Approximate values: calculated results with some random noise added.

Estimated lowest energy found relative to the nearest pair (charge +1, 4.03 Å apart) for F replacing O paired with Ga replacing In in bixbyite indium oxide (Ia-3) (approximate r²SCAN): 0.24 eV.
Within the approximate r²SCAN approximation, the lowest energy found relative to the nearest pair (charge -4, 4.24 Å apart) for C on O's site next to Mg on Hf's site in monoclinic HfO2 (P21/c) takes the value -0.8 eV.
Question: For Al on Ge's site next to Si on Ge's site in diamond-cubic Ge (Fd-3m), what is the lowest energy found relative to the nearest pair (charge -1, 4.01 Å apart) in approximate r²SCAN? Answer: -0.2 eV.
With approximate r²SCAN, the lowest energy found relative to the nearest pair (charge +3, 4.7 Å apart) for F replacing O paired with Ti replacing Mg in periclase (magnesium oxide) is -0.63 eV.
The table lists the approximate r²SCAN lowest energy found relative to the nearest pair (charge +1, 4.87 Å apart) for F replacing O paired with Ti replacing Hf in monoclinic hafnium oxide as 0.06 eV.
As for F replacing O paired with Li replacing Zn in InGaZnO4 (IGZO) (P2/m, an ordered alloy), the lowest energy found relative to the nearest pair (charge 0, 3.85 Å apart) with approximate r²SCAN comes out at 0.5 eV.
The approximate r²SCAN lowest energy found relative to the nearest pair (charge 0, 5.45 Å apart) for substitutional Al paired with substitutional P in diamond cubic silicon is 0.59 eV.
Next is F replacing O paired with La replacing Sr in tetragonal strontium titanate (remark: sensitive to the host's soft mode; the perfect host can distort, which the reference lacks), where approximate r²SCAN puts the lowest energy found relative to the nearest pair (charge +2, 4.79 Å apart) at about -0.14 eV.
If approximate r²SCAN is used for N replacing O paired with a Sc vacancy defect in cubic scandium oxide, the resulting lowest energy found relative to the nearest pair (charge -4, 4.0 Å apart) is about -0.65 eV.
As for Al replacing Zn paired with F replacing O in InGaZnO4 (IGZO) (P2/m, an ordered alloy), the lowest energy found relative to the nearest pair (charge +2, 4.44 Å apart) with approximate r²SCAN comes out at 0.06 eV.
The approximate r²SCAN number for the lowest energy found relative to the nearest pair (charge -3, 4.81 Å apart) of F replacing O paired with a Zr vacancy defect in baddeleyite (zirconia) (remark: F_O–v_Zr can rearrange into a lower defect) is about 0.71 eV.
The approximate r²SCAN number for the lowest energy found relative to the nearest pair (charge -1, 3.66 Å apart) of C on O's site next to F on O's site in HfO2 (Pca21) is 0.18 eV.
For a system consisting of Te replacing As paired with Zn replacing Ga in CuAu-I ordered In0.5Ga0.5As (P-4m2, an ordered alloy), the approximate r²SCAN lowest energy found relative to the nearest pair (charge 0, 5.01 Å apart) is 0.11 eV.
The approximate r²SCAN number for the lowest energy found relative to the nearest pair (charge -3, 4.48 Å apart) of C replacing O paired with Ga replacing Hf in ordered Hf0.5Zr0.5O2 (Pc, an ordered alloy) is 0.56 eV.
